Estimated by a model fitted to DFT

When Fd-3m MgCu2(100) on Pm-3m Pd3Sn(100) is calculated with ML-r2SCAN+rVV10, the work of separation is 3.29 J/m².
When Ta(111)/NbSi2(0001) is calculated with ML-r2SCAN+rVV10, the work of separation is 4.51 J/m².
When TiRe(111)/Nb3Sn(100) is calculated with ML-r2SCAN+rVV10, the work of separation is 5.42 J/m².
We ran ML-r2SCAN+rVV10 on Tc(0001)/Co2FeAl(100) and found that its work of separation is 4.62 J/m².
When Zr(0001) on top of BaO(001) (rock salt type) is calculated with ML-r2SCAN+rVV10 (remark: this method failed a lab check: a work of adhesion's change between two substrates), the work of separation is 1.6 J/m².
When HfRu(100)/ZrS2(0001) is calculated with ML-r2SCAN+rVV10 (remark: this method failed a lab check: work of separation), the work of separation is 2.59 J/m².
We ran ML-r2SCAN+rVV10 on Pd(100)/YPd3(100) and found that its work of separation is 3.82 J/m².
When Pm-3m RuAl(110) on Pm-3m TbMg(110) is calculated with ML-r2SCAN+rVV10, the work of separation is 3.1 J/m².
When Rh(100)/W2C(010) is calculated with ML-r2SCAN+rVV10, the work of separation is 5.56 J/m².
We ran ML-r2SCAN+rVV10 on Nb2C(100)/ScSe(100) and found that its work of separation is 1.92 J/m².
When ZrCl2(0001)/RbF(100) is calculated with ML-r2SCAN+rVV10, the work of separation is 0.13 J/m².
We ran ML-r2SCAN+rVV10 on Cd(0001) on top of NiSi(210) (MnP type) (remark: this method has passed no lab check, and failed one on pairs that react) and found that its work of separation is 1.83 J/m².
We ran ML-r2SCAN+rVV10 on Au(111)/MgRh2O4(111) (remark: this method failed a lab check: work of separation) and found that its work of separation is 1.83 J/m².
When Zr3AlN(021)/ZnSe(110) is calculated with ML-r2SCAN+rVV10 (remark: this method failed a lab check: work of separation), the work of separation is 1.88 J/m².
We ran ML-r2SCAN+rVV10 on P-6m2 NbN(10-10) on Fm-3m LaSe(100) and found that its work of separation is 2.1 J/m².
When PrMg(100)/ZrIr3(100) is calculated with ML-r2SCAN+rVV10, the work of separation is 4.52 J/m².